Estimates, from a fitted model

# ML-estimated band gap [electron-volts]; ML-estimated bulk modulus [GPa]; ML-estimated ε_∞
Mn2Li3As3Se10 | 1.41, 26, 7.4
As0.98Ga0.02In0.99P0.01 | 0.44, 59, 12.1
AgAl0.31In0.69Te2 | 1.32, 38, 8.1
Na0.6K1.4ZnGe2Se6 | 2.30, 21, 5.2
Mo4Al2BaO16 | 3.72, 45, 3.41
Ni0.46Sb0.54O2 | 2.51, 200, 4.51
Sr0.9Ba0.1GeO3 | 4.34, 120, 3.34
C0.05Si0.95 (Fd-3m) | 0.96, 100, 11.6
RbTm0.6Lu0.4S2 | 3.86, 49, 4.50
SbH2Br5 | 2.95, 10, 4.23
Gd0.92Sc1.08O3 (Cmcm) | 5.86, 170, 4.42
MnTlAsS3 (Cmce) | 1.99, 27, 6.9
Ba1.5Sr1.5SiO | 0.75, 48, 12.3
Al2SiSn4Se6S6 | 1.92, 22, 6.7
LaSBrO4 | 6.31, 57, 3.21
RbSeNO3Cl4 | 3.26, 11, 3.04